Neural-network predictions for real and hypothetical materials (not calculations):

Cu2HgSiS4 (space group Pmn21, No. 31), P on the Si site (P_{Si}), defect formation energy minimized over growth conditions / ML-r²SCAN with HSE06 band edges (remark: further charges may be stable) / energy of formation for net charge +1 with the electron chemical potential at the VBM -0.10 eV
LiInTeS (space group Cc), Te on S's site, in the growth that favours it most / ML-r²SCAN+rVV10 with HSE06 band edges (remark: further charges may be stable) / energy of formation for net charge +1 with the electron chemical potential at the VBM 0.14 eV
BaLaAsTe (space group R3m, No. 160), missing Ba atom (v_{Ba}), defect formation energy minimized over growth conditions / ML-r²SCAN+rVV10 with HSE06 band edges (remark: further charges may be stable) / energy of formation for net charge +1 with the electron chemical potential at the VBM 2.89 eV
V2Pt3Se8 (space group Pbam, No. 55), native Pt interstitial (Pt_{i}), defect formation energy minimized over growth conditions / ML-r²SCAN with HSE06 band edges (remark: further charges may be stable) / energy of formation for net charge +1 with the electron chemical potential at the VBM 1.46 eV